- 1L-GaSe supported on As(01-12): ML-r2SCAN+rVV10 unrelaxed W_sep 0.30 J/m2
- 1L-arsenene supported on Ag(100): ML-r2SCAN+rVV10 unrelaxed W_sep 0.82 J/m2
- 1L-GaTe supported on Y(0001): ML-r2SCAN+rVV10 unrelaxed W_sep 3.02 J/m2
- 1L-antimonene supported on PtTe: ML-r2SCAN+rVV10 unrelaxed W_sep 0.39 J/m2
- 1L-GeS supported on Sn(100): ML-r2SCAN+rVV10 unrelaxed W_sep 0.47 J/m2
- 1L-ZrS2 supported on Re(10-10): ML-r2SCAN+rVV10 unrelaxed W_sep 2.69 J/m2
- 1L-MoS2 supported on RhTe2: ML-r2SCAN+rVV10 unrelaxed W_sep 0.31 J/m2
- monolayer SnS on Sb(01-12): ML-r2SCAN+rVV10 unrelaxed W_sep 0.43 J/m2
- 1L-MoSSe (Se side down) supported on Au(110): ML-r2SCAN+rVV10 unrelaxed W_sep 0.79 J/m2
- 1L-WSSe (S side down) supported on Cu(110): ML-r2SCAN+rVV10 unrelaxed W_sep 1.00 J/m2
- 1L-GaSe supported on NiAl(110): ML-r2SCAN+rVV10 unrelaxed W_sep 0.32 J/m2
- 1L-SnS supported on ZrSiTe: ML-r2SCAN+rVV10 unrelaxed W_sep 0.33 J/m2
- 1L-α-In2Se3 (octahedral In down) supported on PtTe2: ML-r2SCAN+rVV10 unrelaxed W_sep 0.35 J/m2
- 1L-TiS3 supported on Os(10-10): ML-r2SCAN+rVV10 unrelaxed W_sep 4.13 J/m2
- 1L-GaTe supported on TiSe2: ML-r2SCAN+rVV10 unrelaxed W_sep 0.25 J/m2
- 1L-PbI2 supported on TiS2: ML-r2SCAN+rVV10 unrelaxed W_sep 0.20 J/m2
- 1L-GeSe supported on Pd(110): ML-r2SCAN+rVV10 unrelaxed W_sep 3.49 J/m2
- 1L-h-BN supported on Nb2CS2: ML-r2SCAN+rVV10 unrelaxed W_sep 0.30 J/m2
- 1L-BiOCl supported on ZrTe2: ML-r2SCAN+rVV10 unrelaxed W_sep 0.21 J/m2
- 1L-GaSe supported on TiN(100): ML-r2SCAN+rVV10 unrelaxed W_sep 0.59 J/m2
- monolayer HfS2 on Cd(10-10): ML-r2SCAN+rVV10 unrelaxed W_sep 0.45 J/m2
- monolayer MoSi2N4 on Bi(01-12): ML-r2SCAN+rVV10 unrelaxed W_sep 0.29 J/m2
- 1L-WS2 supported on Fe(110): ML-r2SCAN+rVV10 unrelaxed W_sep 1.38 J/m2
- 1L-antimonene supported on AuIn2(111): ML-r2SCAN+rVV10 unrelaxed W_sep 0.55 J/m2
- 1L-Bi2Se3 supported on Sb(01-12): ML-r2SCAN+rVV10 unrelaxed W_sep 0.34 J/m2
- 1L-PtSe2 supported on Zn(0001): ML-r2SCAN+rVV10 unrelaxed W_sep 0.57 J/m2
- 1L-HfSe2 supported on In(101): ML-r2SCAN+rVV10 unrelaxed W_sep 0.48 J/m2
- 1L-SnSe2 supported on TaC(100): ML-r2SCAN+rVV10 unrelaxed W_sep 1.24 J/m2
- monolayer SnS2 on NbN(100): ML-r2SCAN+rVV10 unrelaxed W_sep 2.91 J/m2
- monolayer InSe on Zn(10-10): ML-r2SCAN+rVV10 unrelaxed W_sep 0.33 J/m2
- monolayer PtTe2 on Au(100): ML-r2SCAN+rVV10 unrelaxed W_sep 1.06 J/m2